Predictions of a model fitted to DFT for materials that may not exist (not calculations).

When Mg4Ir3Ag [R-3m, no. 166] is calculated with ML-r2SCAN, the highest plasma frequency is 5.7 eV.
When Ga6Ni24PRh3 [R-3m, no. 166] is calculated with ML-r2SCAN, the highest plasma frequency is 3.1 eV.
When TiNiRhGe [I-4m2, no. 119] is calculated with ML-r2SCAN, the highest plasma frequency is 2.0 eV.
When Hf4MgMn6Sb2P4 [Fdd2, no. 43] is calculated with ML-r2SCAN, the highest plasma frequency is 1.9 eV.
When UCuP2 [I4/mmm, no. 139] is calculated with ML-r2SCAN, the highest plasma frequency is 3.9 eV.
When Ba3Pd2Zn9 [Immm] is calculated with ML-r2SCAN, the highest plasma frequency is 4.3 eV.
We ran ML-r2SCAN on ZrTi4O8 [R-3m] and found that its highest plasma frequency is 2.3 eV.
When AuPt2Ag4 [R-3m, no. 166] is calculated with ML-r2SCAN, the highest plasma frequency is 7.4 eV.